* Ba8AuP5 (space group R3, rhombohedral): ML-r2SCAN+rVV10 estimated band gap 1.28 eV
* Ca7Rh2F20 (space group C2/m): ML-r2SCAN+rVV10 (remark: without LO-TO splitting) top optical phonon 581 cm⁻¹